Surrogate-model predictions

compound	theory	remark	W_sep [J m-2]
film of cubic AcH2(111) on trigonal SrMg2N2(0001)	estimated r²SCAN+rVV10	this method failed a lab check: work of separation	0.8
interface between Sc(0001) and C-terminated tungsten carbide-type WC(0001)	estimated r²SCAN+rVV10	this method has passed no lab check, and failed one on pairs that react	7.8
film of cubic Nb3Te(110) on hexagonal CdS(11-20)	estimated r²SCAN+rVV10	this method failed a lab check: work of separation	2.4
film of trigonal Co2AlSi2(0001) on cubic K2O(111)	estimated r²SCAN+rVV10	this method failed a lab check: work of separation	0.7